ML-r2SCAN with HSE06 band edges gives As on O's site in Lu6YIn5O18 (Cm) (in the growth that favours it most) (remark: further charges may be stable) a defect formation energy at mid-gap of 3.45 eV. ML-r2SCAN with HSE06 band edges predicts that a lithium atom occupying a magnesium lattice site (LiMg) in NbMg2N3 (C2/c) (growth conditions most conducive to defect formation) (remark: further charges may be stable) has a defect formation energy at mid-gap of 0.96 eV. ML-r2SCAN with HSE06 band edges gives the oxygen self-interstitial (O(i)) in TaScO4 (Pbcn) (growth conditions most conducive to defect formation) (remark: further charges may be stable) a defect formation energy at mid-gap of 2.65 eV. an ML model of the study of a defect (r2SCAN, against HSE06's band edges) gives the oxygen self-interstitial (O(i)) in Ba3P3O10Br (P212121) (remark: further charges may be stable) a defect formation energy (DFE) with EF at the center of the band gap, under defect-favoring growth conditions of 1.80 eV. ML-r2SCAN+rVV10 with HSE06 band edges gives a magnesium vacancy (VMg) in ordered Mg0.25Hg0.75Se (P-43m) (growth conditions most conducive to defect formation) (remark: further charges may be stable) a defect formation energy at mid-gap of 1.36 eV. ML-r2SCAN+rVV10 with HSE06 band edges predicts that selenium on the barium site (SeBa) in Ga4BaSe7 (Pc) (growth conditions most conducive to defect formation) (remark: further charges may be stable) has a defect formation energy at mid-gap of 0.88 eV. ML-r2SCAN+rVV10 with HSE06 band edges predicts that the selenium self-interstitial (Se(i)) in PaPdTlSe3 (Cmcm) (growth conditions most conducive to defect formation) (remark: further charges may be stable) has a defect formation energy at mid-gap of 1.37 eV. ML-r2SCAN with HSE06 band edges predicts that the oxygen self-interstitial (O(i)) in ordered Hf0.5Ti0.5O2 (Cmmm) (growth conditions most conducive to defect formation) (remark: further charges may be stable) has a defect formation energy at mid-gap of 2.67 eV. an ML model of the study of a defect (r2SCAN+rVV10, against HSE06's band edges, with one trapped carrier's self-interaction removed) gives a silicon atom occupying an aluminum lattice site (SiAl) in Al2MgCaTe2S3 (P3m1) (remark: further charges may be stable) a defect formation energy (DFE) with EF at the center of the band gap, under defect-favoring growth conditions of 0.89 eV. an ML model of the study of a defect (r2SCAN, against HSE06's band edges) predicts that an antimony atom occupying a germanium lattice site (SbGe) in ordered Mg0.5Cd0.5GeP2 (I-4) (remark: further charges may be stable) has a defect formation energy (DFE) with EF at the center of the band gap, under defect-favoring growth conditions of 1.13 eV. an ML model of the study of a defect (r2SCAN, against HSE06's band edges, with one trapped carrier's self-interaction removed) predicts that Cu on Zn's site in ZnGeO3 (Pnma) (remark: further charges may be stable) has a defect formation energy (DFE) with EF at the center of the band gap, under defect-favoring growth conditions of 0.23 eV. an ML model of the study of a defect (r2SCAN+rVV10, against HSE06's band edges) predicts that an interstitial hydrogen atom (H(i)) in NdCsTe2 (P63/mmc) (remark: further charges may be stable) has a defect formation energy (DFE) with EF at the center of the band gap, under defect-favoring growth conditions of 1.77 eV.